| Crystal | Space group | Theory | Remark | Highest-frequency Γ mode without LO–TO splitting [cm-1] |
|---|---|---|---|---|
| S5O12 | No. 60 | ML-r2SCAN+U | without LO-TO splitting | 1427 |
| SnZn2SiN4 | No. 82 | ML-r2SCAN | without LO-TO splitting | 805 |
| Bi4Cu3Al3Sr4Te19 | No. 6 | ML-r2SCAN+rVV10 | without LO-TO splitting | 335 |
| BiCoO3 | No. 62 | ML-r2SCAN+U | without LO-TO splitting | 596 |
| Mg2BaClF5 | No. 129 | ML-r2SCAN | without LO-TO splitting | 547 |
| barium yttrium oxide | No. 227 | ML-r2SCAN | without LO-TO splitting | 560 |
| Zn8Si18O47B2 | No. 5 | ML-r2SCAN | without LO-TO splitting | 1386 |
| Ca4SbCl5 | C2/m | ML-r2SCANh | without LO-TO splitting | 270 |
| Mn9Ti2Hf | No. 166 | ML-r2SCAN | without LO-TO splitting | 347 |
| AuRbSe | No. 63 | ML-r2SCAN+rVV10 | without LO-TO splitting | 233 |
| Au3Fe2Nb5 | No. 63 | ML-r2SCAN | without LO-TO splitting | 265 |
| PtRhAgF6 | No. 163 | ML-r2SCAN+U | without LO-TO splitting | 533 |
| CaGeTe3 | No. 97 | ML-r2SCAN+rVV10 | without LO-TO splitting | 236 |
| Ti5VRu6 | Immm | ML-r2SCAN | without LO-TO splitting | 310 |
| ordered Ga0.5Al0.5Se | No. 8 | ML-r2SCAN+rVV10 | without LO-TO splitting | 424 |
| C10H10CoF6O5 | No. 2 | ML-r2SCAN+rVV10 | without LO-TO splitting | 3256 |